Surrogate-model predictions

Formula	Space group	Case	Functional	Remark	Result
Si2N2O	Cmc21	Al on Si's site next to interstitial K	ML-estimated hybrid DFT (HSE06)	-	Eb for (Al(Si)-K(i))[0] from Al(Si)[1−] + K(i)[1+] (energy cost of separating the pair) 1.01 eV
HfO2	Pca21	Be migration by the vacancy mechanism, polar orthorhombic, on Hf's site, paired with a vacancy of Hf, charge -6	ML-hybrid DFT (HSE06)	-	migration barrier 1.91 eV
GaP	-	Pt(i) diffusion, net charge 0	ML-estimated DFT (r2SCAN)	-	migration barrier 0.7 eV
ZnO	-	In(i) diffusion, singly positive	surrogate DFT (r2SCAN)	-	migration barrier 0.92 eV
wurtzite AlN	P63mc	As on N's site next to Te on N's site	estimated hybrid DFT (HSE06)	-	Eb for (As(N)-Te(N))[3+] from As(N)[2+] + Te(N)[1+] (energy cost of separating the pair) 0.15 eV
GaSb	-	vacancy-mediated Mo diffusion on the Ga sublattice, doubly positive	ML-predicted DFT (r2SCAN)	-	migration barrier 1.8 eV
GeO2	P42/mnm	In migration by the interstitial mechanism, rutile, charge +3	ML-predicted DFT (r2SCAN)	-	migration barrier 0.64 eV
ordered Hf0.5Zr0.5O2	Pc	Be(Zr)-F(O) pair, an ordered alloy	estimated hybrid DFT (HSE06)	-	Eb for neutral defects (energy cost of separating the pair) 4.77 eV
m-ZrO2	-	Li(Zr)-V(Zr) pair	ML-predicted hybrid DFT (HSE06)	-	Eb for (Li(Zr)-V(Zr))[0] from Li(Zr)[0] + V(Zr)[0] (energy cost of separating the pair) 1.26 eV
anatase TiO2	-	Fe(i) diffusion, doubly positive	ML-hybrid DFT (HSE06)	-	migration barrier 0.86 eV
diamond (C)	-	F(i)-N(i) pair	estimated hybrid DFT (HSE06)	-	Eb for (F(i)-N(i))[2−] from F(i)[1−] + N(i)[1−] (energy cost of separating the pair) 0.14 eV
4H-SiC	P63mc	Mg(Si)-Na(i) pair	ML-hybrid DFT (HSE06)	-	Eb for EF at the CBM (energy cost of separating the pair) 1.38 eV
C-type Sc2O3	-	Mg(Sc)-Fe(i) pair	estimated hybrid DFT (HSE06)	shallow levels aren't counted	charge-state transition level (1−/0) referenced to the VBM 4.45 eV
bixbyite In2O3	Ia-3	Ca on In's site next to Si on In's site	surrogate hybrid DFT (HSE06)	-	Eb for (Ca(In)-Si(In))[2+] from Ca(In)[1+] + Si(In)[1+] (energy cost of separating the pair) 0.77 eV
tetragonal rutile SnO2	-	Ge(Sn)-Si(Sn) pair	ML-hybrid DFT (HSE06)	-	Eb for EF at the VBM (energy cost of separating the pair) 0.09 eV
diamond cubic Si	Fd-3m	Pd on Si's site next to interstitial Fe	ML-hybrid DFT (HSE06)	-	Eb for (Pd(Si)-Fe(i))[1−] from Pd(Si)[1−] + Fe(i)[0] (energy cost of separating the pair) 0.88 eV
GaN	-	Sb(Ga)-H(i) pair	estimated hybrid DFT (HSE06)	shallow levels aren't counted	charge-state transition level (1+/3+) referenced to the VBM 1.58 eV
rhombohedral AlLaO3	R-3c	B(Al)-N(i) pair	estimated hybrid DFT (HSE06)	shallow levels aren't counted	charge-state transition level (2+/3+) under the CBM 4.4 eV
GaAs	-	Be(Ga)-Ni(i) pair	ML-predicted hybrid DFT (HSE06)	-	Eb for (Be(Ga)-Ni(i))[0] from Be(Ga)[1−] + Ni(i)[1+] (energy cost of separating the pair) 0.51 eV
InP	-	C(P)-Be(i) pair	ML-hybrid DFT (HSE06)	-	Eb for (C(P)-Be(i))[1+] from C(P)[1−] + Be(i)[2+] (energy cost of separating the pair) 1.25 eV
InGaZnO4	P2/m	La on Zn's site next to interstitial K, an ordered alloy	ML-estimated hybrid DFT (HSE06)	-	Eb for (La(Zn)-K(i))[2+] from La(Zn)[1+] + K(i)[1+] (energy cost of separating the pair) -0.24 eV
zircon-type HfSiO4	-	vacancy-mediated As diffusion on the O sublattice, singly positive	surrogate DFT (r2SCAN)	-	migration barrier 2.8 eV
α-Al2O3	R-3c	Cl(O)-P(O) pair	ML-estimated hybrid DFT (HSE06)	-	Eb for (Cl(O)-P(O))[3+] from Cl(O)[1+] + P(O)[2+] (energy cost of separating the pair) -0.05 eV
2H-WSe2	-	Nb(W)-Ta(W) pair	estimated hybrid DFT (HSE06)	-	Eb for (Nb(W)-Ta(W))[2−] from Nb(W)[1−] + Ta(W)[1−] (energy cost of separating the pair) -0.6 eV
antiferrodistortive TiSrO3	-	B(Ti)-Si(Sr) pair	ML-predicted hybrid DFT (HSE06)	-	Eb for (B(Ti)-Si(Sr))[1+] from B(Ti)[1−] + Si(Sr)[2+] (energy cost of separating the pair) 0.4 eV
zircon-type ZrSiO4	-	Cl(O)-In(Si) pair	surrogate hybrid DFT (HSE06)	shallow levels aren't counted	charge-state transition level (2+/3+) referenced to the VBM 0.25 eV
bromellite (BeO)	-	Cu(i)-H(i) pair	ML-hybrid DFT (HSE06)	shallow levels aren't counted	charge-state transition level (2−/0) referenced to the VBM 8.28 eV
c-BN	-	Be(B)-Fe(i) pair	ML-hybrid DFT (HSE06)	shallow levels aren't counted	charge-state transition level (0/1+) referenced to the VBM 2.38 eV
cubic Y2O3	Ia-3	Si on Y's site next to Sr on Y's site	estimated hybrid DFT (HSE06)	-	Eb for neutral defects (energy cost of separating the pair) 4.99 eV
2H-MoS2	P63/mmc	Na(Mo)-Te(S) pair	estimated hybrid DFT (HSE06)	-	Eb for EF at midgap (energy cost of separating the pair) 0.65 eV
zinc-blende BAs	-	Br(i) diffusion, singly positive	estimated DFT (r2SCAN)	-	migration barrier 1.78 eV
AlAs	-	Ga(i) diffusion, triply positive	surrogate DFT (r2SCAN)	-	migration barrier 1.16 eV